Estimates for ideal, clean interfaces

Formula & Method & Remark & Result \\
\hline
CrB4(100) (Pnnm)/InTe(100) (Fm-3m) interface & ML-estimated r2SCAN+rVV10 & - & work per unit area to separate the interface into two free surfaces 2.59 J m-2 \\
HfGe2(010) (Cmcm)/Zr5Te4(110) (I4/m) interface & ML-estimated r2SCAN+rVV10 & - & work per unit area to separate the interface into two free surfaces 1.64 J m-2 \\
Ta(110) (Im-3m)/YIr2(110) (Fd-3m) interface & ML-estimated r2SCAN+rVV10 & - & work per unit area to separate the interface into two free surfaces 4.98 J m-2 \\
Pm-3m NbO(100) on I4/mmm Pt2Si(112) & ML-estimated r2SCAN+rVV10 & - & work per unit area to separate the interface into two free surfaces 3.63 J m-2 \\
Nb3Al2C(100) (P4_132)/Zr3GeO8(001) (I-42m) interface & ML-estimated r2SCAN+rVV10 & this method failed a lab check: work of separation & work per unit area to separate the interface into two free surfaces 2.11 J m-2 \\
Co(0001) (P6_3/mmc)/KErTe2(11-20) (R-3m) interface & ML-estimated r2SCAN+rVV10 & this method failed a lab check: work of separation & work per unit area to separate the interface into two free surfaces 1.37 J m-2 \\
As(0001) (R-3m)/CuAl2(211) (I4/mcm) interface & ML-estimated r2SCAN+rVV10 & - & work per unit area to separate the interface into two free surfaces 0.87 J m-2 \\
V8N(110) (P4_2/mnm)/Y2BiO2(101) (I4/mmm) interface & ML-estimated r2SCAN+rVV10 & - & work per unit area to separate the interface into two free surfaces 2.51 J m-2 \\
HfMo2(111) (Fd-3m)/InTaO4(010) (P2/c) interface & ML-estimated r2SCAN+rVV10 & this method failed a lab check: work of separation & work per unit area to separate the interface into two free surfaces 3.02 J m-2 \\
Co2MnGa(100) (Fm-3m)/Si(110) (Fd-3m) interface & ML-estimated r2SCAN+rVV10 & this method failed a lab check: work of separation & work per unit area to separate the interface into two free surfaces 3.75 J m-2 \\
La(001) on Ti-ended Ti5Si3(10−11) (Mn5Si3 structure) & ML-estimated r2SCAN+rVV10 & this method has passed no lab check, and failed one on pairs that react & reversible work per unit area to separate the interface into two free surfaces 2.56 J m-2 \\
SrCuAs(10-12) (P6_3/mmc)/NaBr(110) (Fm-3m) interface & ML-estimated r2SCAN+rVV10 & - & work per unit area to separate the interface into two free surfaces 0.81 J m-2 \\
Ca4As2O(001) (I4/mmm)/NaCl(100) (Fm-3m) interface & ML-estimated r2SCAN+rVV10 & - & work per unit area to separate the interface into two free surfaces 0.36 J m-2 \\
P-3m1 HfS2(0001) on P63mc AlN(0001)A & ML-estimated r2SCAN+rVV10 & - & work per unit area to separate the interface into two free surfaces 1.25 J m-2 \\
Ti2AlN(0001) (P6_3/mmc)/CaCd2Sb2(0001) (P-3m1) interface & ML-estimated r2SCAN+rVV10 & this method failed a lab check: work of separation & work per unit area to separate the interface into two free surfaces 2.58 J m-2 \\
Pm-3m LaCd(110) on Fm-3m NbN(100) & ML-estimated r2SCAN+rVV10 & - & work per unit area to separate the interface into two free surfaces 1.85 J m-2 \\
TaN(11-20) (P-62m)/LuNiSb(100) (F-43m) interface & ML-estimated r2SCAN+rVV10 & this method failed a lab check: work of separation & work per unit area to separate the interface into two free surfaces 2.52 J m-2 \\
Fm-3m Rh(110) on I-4 ZnGa2Se4(001) & ML-estimated r2SCAN+rVV10 & this method failed a lab check: work of separation & work per unit area to separate the interface into two free surfaces 2.97 J m-2 \\
Fd-3m ZrW2(111) on R-3m PtTe(0001) & ML-estimated r2SCAN+rVV10 & - & work per unit area to separate the interface into two free surfaces 2.67 J m-2 \\
Fe2B(001) (I4/mcm)/PrMg(100) (Pm-3m) interface & ML-estimated r2SCAN+rVV10 & - & work per unit area to separate the interface into two free surfaces 3.24 J m-2 \\
Ta-ended Ta2N(10−11) with a Pd(111) overlayer & ML-estimated r2SCAN+rVV10 & this method has passed no lab check, and failed one on pairs that react & reversible work per unit area to separate the interface into two free surfaces 5.17 J m-2 \\
Ir(110) (Fm-3m)/SrTiO3(100) (Pm-3m) interface & ML-estimated r2SCAN+rVV10 & this method failed a lab check: work of separation & work per unit area to separate the interface into two free surfaces 1.98 J m-2 \\
Cd(0001) (P6_3/mmc)/KBiS2(11-20) (R-3m) interface & ML-estimated r2SCAN+rVV10 & this method failed a lab check: work of separation & work per unit area to separate the interface into two free surfaces 0.5 J m-2 \\
GaSe(0001) (P6_3/mmc)/CsICl2(01-12) (R-3m) interface & ML-estimated r2SCAN+rVV10 & - & work per unit area to separate the interface into two free surfaces 0.16 J m-2 \\